{"formula": "In(BrO3)3", "sg": "R-3", "xc": "ML-r²SCAN+rVV10", "vibrational free energy (298 K) [meV/atom]": 32}